crystal; space group; case; functional; remark; acceptor ionization energy (0/-1) [eV]
orthorhombic Ca2PbS3; Cmcm, orthorhombic; Br_{S}; ML-r²SCAN+rVV10 with HSE06 band edges; further charges may be stable; 2.0